Estimated by a model fitted to DFT

| crystal | functional | remark | work of separation [J/m2] |
|---|---|---|---|
| Ni₂Si(001) grown on HfGe₂(001) | ML-predicted r2SCAN+rVV10 | - | 3.27 |
| β-silicon nitride-structured Si₃N₄(101̄0)/Ti(0001) interface | ML-predicted r2SCAN+rVV10 | this method failed its lab check | 3.96 |
| MoP(101̄0) grown on MgF₂(110) | ML-predicted r2SCAN+rVV10 | this method failed a lab check: work of separation | 0.45 |
| HfC(001)/Cu₃Au(111) interface | ML-predicted r2SCAN+rVV10 | this method has passed no lab check, and failed one on pairs that react | 2.34 |
| Sr₃SnO(110) grown on NiS(112̄0) | ML-predicted r2SCAN+rVV10 | - | 1.77 |
| P42/mnm V8N(100) on I41/amd Sn(101) | ML-predicted r2SCAN+rVV10 | - | 3.16 |
| P63/mmc Hf(0001) on Cmcm Sr3Sn2O7(100) | ML-predicted r2SCAN+rVV10 | this method failed a lab check: work of separation | 1.56 |
| Ta₃S₂(010) grown on La₃TaO₇(001) | ML-predicted r2SCAN+rVV10 | this method failed a lab check: work of separation | 0.69 |
| NdAlO₃(101̄4) grown on TaON(100) | ML-predicted r2SCAN+rVV10 | - | 2 |
| PaN(111) grown on Ti₈C₅(011̄5) | ML-predicted r2SCAN+rVV10 | - | 2.94 |
| Se(101̄0) grown on LiZnN(110) | ML-predicted r2SCAN+rVV10 | - | 0.76 |
| NbB(111) grown on K(110) | ML-predicted r2SCAN+rVV10 | - | 1 |
| Ti₂N(111)/Hf(0001) interface | ML-predicted r2SCAN+rVV10 | this method has passed no lab check, and failed one on pairs that react | 3.63 |
| Ni₂Si(100)/CoAl(110) interface | ML-predicted r2SCAN+rVV10 | this method has passed no lab check, and failed one on pairs that react | 3.78 |
| Fd-3m YRh2(111) on P4/mmm CuAu(110) | ML-predicted r2SCAN+rVV10 | - | 3.31 |
| rhombohedral LaAlO₃(112̄0) grown on LaGaO₃(100) | ML-predicted r2SCAN+rVV10 | - | 3.43 |
| NiTe₂(0001) grown on Ta₅B₆(010) | ML-predicted r2SCAN+rVV10 | - | 1.57 |
| NiAl(111) grown on Nb₅Se₄(110) | ML-predicted r2SCAN+rVV10 | - | 1.9 |
| Ti₂C(100) grown on SrGa₄(112) | ML-predicted r2SCAN+rVV10 | - | 2.36 |
| Pt₆Si₅(001) grown on TaNi₃(010) | ML-predicted r2SCAN+rVV10 | - | 4.47 |
| Gd₃NbO₇(010) grown on SrO(100) | ML-predicted r2SCAN+rVV10 | - | 0.76 |
| W₅Si₃(110) grown on MgI₂(011̄1) | ML-predicted r2SCAN+rVV10 | this method failed a lab check: work of separation | 0.93 |
| LaCd(111) grown on rhombohedral MoS₂(0001) | ML-predicted r2SCAN+rVV10 | this method failed a lab check: work of separation | 1.3 |
| Pb(111) grown on YbSi₂(112̄1) | ML-predicted r2SCAN+rVV10 | - | 1.15 |